Estimates, from a fitted model

For each compound: ML-estimated bandgap [eV]; ML-estimated bulk modulus [gigapascals]; ML-estimated formation enthalpy [eV/atom]; ML-estimated highest phonon frequency [meV]
CoAg₂S₂: 0.77 74 -0.28 42.6
CsSnAs: 0.63 24.9 -0.47 25.6
In₃NbO₇: 3.44 164 -2.2 104
ZnS₀.₉Se₀.₁: 3.36 76 -1.0 40.6
Na0.15SnAg0.35Pb1.75S4: 1.49 38.8 -0.50 41.7
Cs4Ni6OsSe10: 0.52 22.3 -0.69 36.9
NTe₂: 0.98 25.8 0.46 83.2
Ga1.95Ge0.05Te3: 1.10 31.7 -0.54 30.9
AlBr₃O₉: 5.26 26.4 -0.51 113
CsK2SeBr7: 2.23 13.1 -1.2 28.6
K₄Cr₃Mo₃S₂₀: 1.38 21.2 -0.79 64.9
BaMn₁.₈Se₀.₂Sb₂: 0.40 38.6 -0.69 25.5
Ba₃WBr₂O₅: 4.13 41.9 -2.8 106
Cd₀.₅₉Ga₀.₄₁Sb₀.₈Te₀.₂: 0.56 48.5 -0.20 26.5
CsVGe₂O₇: 3.13 65 -2.1 129
Cs₀.₉Rb₀.₁CuVO₄: 1.85 40.7 -2.0 117
Cs₂YGaTe₄: 1.78 15.8 -1.2 27.8
Na2Zn3Sn2S8: 2.76 30.4 -0.9 48.0
Ca₃Ga₆Co₂Se₁₄: 1.88 41.5 -1.0 36.6
Ga₁.₉₉Cu₀.₀₁Te₂.₉₉: 1.07 31.8 -0.56 29.8
CdSiSb2: 0.99 56 -0.03 41.5
orthorhombic As₂O₂S (No. 62): 3.26 16.4 -0.9 86.7
MgC₂O₄: 4.65 69 -1.9 217
In₃V₂As₃O₁₇: 3.05 72 -1.8 122